Read every value below as a machine-learned estimate of what the stated method would give, not as a calculation or measurement. Some random noise has been added.

Result for $\mathrm{Ru_{Si}}$-$\mathrm{Cd_{Si}}$ in zinc-blende Si$_{0.5}$Ge$_{0.5}$ (long-range-ordered alloy), ML-predicted HSE06 level, binding energy E$_b$ (neutral pair from neutral constituents, isolated defects minus complex): about 0.5 eV.
For C on Si's site next to interstitial Ti in diamond cubic Si (Fd-3m), the ML-predicted HSE06 binding energy (positive if they attract) (between neutral defects) is 0.4 eV.
ML-predicted HSE06 predicts the total association energy (energy released when the vacancy and all dopants come together, all species neutral) for the NSe2V cluster in diamond-cubic Ge (Fd-3m) to be about 6.1 eV.
Estimated binding energy of the complex for neutral pair from neutral constituents (positive = bound) for the Be_{Si}-Ru_{Si} complex in silicon (ML-predicted HSE06): 0.8 eV.
The value we adopt for the ML-predicted HSE06 total binding energy (energy released on assembling the neutral cluster from isolated neutral defects) of a vacant site bordered by one Al and two Be in substitutional positions in elemental silicon-I is about 4.1 eV.
Based on ML-predicted HSE06, the complex binding energy (neutral defects, isolated defects minus complex) for the Sn–Cu complex (Sn(Ge)–Cu(i)) in zinc-blende Si0.5Ge0.5 (an ordered alloy) is estimated at 0.08 eV.
For a system consisting of the zinc-magnesium pair (Zn_i–Mg_Ge) in zinc-blende SiGe (ordered alloy phase), the ML-predicted HSE06 association energy for neutral pair from neutral constituents (isolated defects minus complex) is about 2.2 eV.
With exchange and correlation described by ML-predicted HSE06, the binding energy (positive if they attract) (between neutral defects) for the Co–Pd complex (Co$_{\mathrm{Si}}$–Pd$_{\mathrm{i}}$) in Si is about 1.5 eV.
If ML-predicted HSE06 is used for one Ag atom in an interstitial position bound to the Te2V complex in diamond-cubic germanium (Fd-3m) (remark: all defects neutral), the resulting interstitial-to-cluster binding energy is about 2.9 eV.
Next is Ta on Ge's site next to interstitial Zr in zinc-blende SiGe (F-43m, an ordered alloy), where ML-predicted HSE06 puts the complex binding energy (neutral pair from neutral constituents, > 0 is attractive) at 1.8 eV.
Q: What is the ML-predicted HSE06 binding energy (positive if they attract) (between neutral defects) for a defect pair of W substituting for Si and interstitial F in zinc-blende Si₀.₅Ge₀.₅ (ordered mixed crystal)? A: about 1.62 eV.
The ML-predicted HSE06 number for the pair binding energy (energy cost of separating the pair) for neutral defects of the Mo–Hf complex (Mo_i–Hf_i) in Si is about 1.6 eV.
